Approximate values from a learned model for known or invented materials (not calculations)

strontium tin sulfide (SrSn3S4) (space group Cmme, No. 67)
functional: ML-r2SCAN meta-GGA
remark: without LO-TO splitting
highest zone-center phonon: 273 cm-1

CuCdV4O12 (space group P-1)
functional: ML-r²SCAN+U
remark: without LO-TO splitting
highest zone-center phonon: 1000 cm-1

perovskite TbRhO3
functional: ML-r²SCAN+U
remark: without LO-TO splitting
highest zone-center phonon: 629 cm-1

vanadium molybdenum selenide (V3MoSe8) (space group Cm, No. 8)
functional: ML-r²SCAN+U+rVV10
remark: without LO-TO splitting
highest zone-center phonon: 367 cm-1

ordered In0.75Ga0.25Sb (space group P-43m, No. 215)
functional: ML-HSEsol
remark: without LO-TO splitting
highest zone-center phonon: 200 cm-1

strontium magnesium tin nitride (SrMg3SnN4) (space group P4_2/m, No. 84)
functional: ML-r2SCAN meta-GGA
remark: without LO-TO splitting
highest zone-center phonon: 713 cm-1

Mg2SnGeAs3P (space group C2)
functional: ML-r²SCAN+rVV10
remark: without LO-TO splitting
highest zone-center phonon: 351 cm-1

HfMg4C5N8 (space group Ccc2, No. 37)
functional: ML-r2SCAN meta-GGA
remark: without LO-TO splitting
highest zone-center phonon: 2282 cm-1

Zn4TeSe2S (space group P2_1/c, No. 14)
functional: ML-r²SCAN+rVV10
remark: without LO-TO splitting
highest zone-center phonon: 301 cm-1

intermetallic BaMgPdZn (space group R3m, No. 160)
functional: ML-r2SCAN meta-GGA
remark: without LO-TO splitting
highest zone-center phonon: 230 cm-1

κ-aluminum trifluoride
functional: ML-r2SCAN meta-GGA
remark: without LO-TO splitting
highest zone-center phonon: 729 cm-1

dysprosium iridium platinum oxide (Dy2IrPtO7) (space group I-4, No. 82)
functional: ML-PBEsol+U
remark: without LO-TO splitting
highest zone-center phonon: 703 cm-1

Rb10Pa2TiSn9O30 (space group P-1)
functional: ML-r2SCAN meta-GGA
remark: without LO-TO splitting
highest zone-center phonon: 749 cm-1

Tl4PbTe3 (space group I4/mcm)
functional: ML-r2SCAN meta-GGA
remark: without LO-TO splitting
highest zone-center phonon: 116 cm-1

Ca2HgTe3 (space group Cc)
functional: ML-r2SCAN meta-GGA
remark: without LO-TO splitting
highest zone-center phonon: 200 cm-1

LaNi2Sb3As (space group I4mm, No. 107)
functional: ML-r2SCAN meta-GGA
remark: without LO-TO splitting
highest zone-center phonon: 242 cm-1